Estimates for ideal, clean interfaces

Within ML-predicted r²SCAN+rVV10, the tetragonal Nb5Te4(110)/orthorhombic Co2Si(100) interface is found to have an ideal work of separation (W_sep) of 2.68 J/m2.
the orthorhombic Pd7Se4(110)/orthorhombic CuTe(001) interface was studied in ML-predicted r²SCAN+rVV10, where its ideal work of separation (W_sep) equals 0.88 J/m2.
Within ML-predicted r²SCAN+rVV10, the monoclinic MgGeO3(110)/orthorhombic CoAsS(010) interface is found to have an ideal work of separation (W_sep) of 0.42 J/m2.
the cubic BAs(111)B/rhombohedral KYS2(0001) interface was studied in ML-predicted r²SCAN+rVV10, where its ideal work of separation (W_sep) equals 0.39 J/m2.
Pb(001) on Pt-ended PtCoO2(0001) (delafossite structure) was studied in ML-predicted r²SCAN+rVV10 (remark: this method has passed no lab check, and failed one on pairs that react), where its separation work equals 3.39 J/m2.
Within ML-predicted r²SCAN+rVV10, the cubic BaMoO3(100)/cubic Co2FeAl(111) interface is found to have an ideal work of separation (W_sep) of 3.17 J/m2.
Within ML-predicted r²SCAN+rVV10, the orthorhombic Rb2S3(010)/cubic K3AuO(110) interface is found to have an ideal work of separation (W_sep) of 0.37 J/m2.
Within ML-predicted r²SCAN+rVV10, the hexagonal Pt2Ge(10-11)/cubic PbTe(110) interface (remark: this method failed a lab check: work of separation) is found to have an ideal work of separation (W_sep) of 1.41 J/m2.
Within ML-predicted r²SCAN+rVV10, the cubic ScAuSn(110)/trigonal MgCl2(0001) interface is found to have an ideal work of separation (W_sep) of 0.26 J/m2.
the cubic SrMg(100)/cubic MgS(100) interface was studied in ML-predicted r²SCAN+rVV10 (remark: this method failed a lab check: work of separation), where its ideal work of separation (W_sep) equals 0.71 J/m2.
the trigonal SrZn2P2(0001)/cubic LiCl(100) interface was studied in ML-predicted r²SCAN+rVV10, where its ideal work of separation (W_sep) equals 0.45 J/m2.
Within ML-predicted r²SCAN+rVV10, the tetragonal SnO2(101)/tetragonal ScPO4(110) interface is found to have an ideal work of separation (W_sep) of 1.38 J/m2.
Within ML-predicted r²SCAN+rVV10, the tetragonal Cu2WS4(001)/rhombohedral LaAlO3(01-12) interface is found to have an ideal work of separation (W_sep) of 0.37 J/m2.
the cubic SrMg(111)/hexagonal YSi2(10-11) interface was studied in ML-predicted r²SCAN+rVV10, where its ideal work of separation (W_sep) equals 1.53 J/m2.
the orthorhombic AuSn4(010)/tetragonal BPO4(100) interface was studied in ML-predicted r²SCAN+rVV10 (remark: this method failed a lab check: work of separation), where its ideal work of separation (W_sep) equals 0.31 J/m2.
Within ML-predicted r²SCAN+rVV10, Ce(001)/Nb2C(01−11) (remark: this method has passed no lab check, and failed one on pairs that react) is found to have a separation work of 3 J/m2.
Within ML-predicted r²SCAN+rVV10, La(001)/Sc-ended ScB2(11−21) (remark: this method has passed no lab check, and failed one on pairs that react) is found to have a separation work of 1.88 J/m2.
the tetragonal Cu2ZnGeS4(001)/orthorhombic GeSe(001) interface was studied in ML-predicted r²SCAN+rVV10, where its ideal work of separation (W_sep) equals 0.49 J/m2.
Within ML-predicted r²SCAN+rVV10, the tetragonal WSi2(001)/tetragonal In(001) interface is found to have an ideal work of separation (W_sep) of 1.66 J/m2.
the hexagonal NiSb(0001)/cubic LaH2(111) interface was studied in ML-predicted r²SCAN+rVV10, where its ideal work of separation (W_sep) equals 2.99 J/m2.
Pmmn RuB2(001) on Fm-3m Pt(110) was studied in ML-predicted r²SCAN+rVV10, where its ideal work of separation (W_sep) equals 3.91 J/m2.
Within ML-predicted r²SCAN+rVV10, the orthorhombic Bi2S3(100)/cubic ScF3(110) interface is found to have an ideal work of separation (W_sep) of 0.52 J/m2.
the cubic AlAs(100)/orthorhombic SrZnO2(001) interface was studied in ML-predicted r²SCAN+rVV10, where its ideal work of separation (W_sep) equals 1.95 J/m2.
Within ML-predicted r²SCAN+rVV10, Ni(001) on Sr2TiO4(001) (K2NiF4 structure) (remark: this method failed a lab check: a work of adhesion's change between two substrates) is found to have a separation work of 1.19 J/m2.
Within ML-predicted r²SCAN+rVV10, P-3m1 Ta2C(10-10) on I4/mmm OsAl2(101) (remark: this method failed a lab check: work of separation) is found to have an ideal work of separation (W_sep) of 4.5 J/m2.
Within ML-predicted r²SCAN+rVV10, the tetragonal Ta2Ni(110)/cubic LiGa(111) interface is found to have an ideal work of separation (W_sep) of 2.95 J/m2.
the monoclinic NbSb2(20-1)/orthorhombic SrSn(010) interface was studied in ML-predicted r²SCAN+rVV10, where its ideal work of separation (W_sep) equals 1.04 J/m2.
the orthorhombic In4Se3(010)/orthorhombic AgCuS(010) interface was studied in ML-predicted r²SCAN+rVV10, where its ideal work of separation (W_sep) equals 0.41 J/m2.
the hexagonal Hf2S(0001)/hexagonal Co(0001) interface was studied in ML-predicted r²SCAN+rVV10, where its ideal work of separation (W_sep) equals 4.49 J/m2.
Within ML-predicted r²SCAN+rVV10, the cubic Ag(111)/cubic ScNi2(100) interface is found to have an ideal work of separation (W_sep) of 2.68 J/m2.
Within ML-predicted r²SCAN+rVV10, Fm-3m Ir(111) on P4/nmm LaOF(100) (remark: this method failed a lab check: work of separation) is found to have an ideal work of separation (W_sep) of 1.09 J/m2.
the hexagonal MgB2(10-10)/cubic CsCl(110) interface was studied in ML-predicted r²SCAN+rVV10 (remark: this method failed a lab check: work of separation), where its ideal work of separation (W_sep) equals 0.59 J/m2.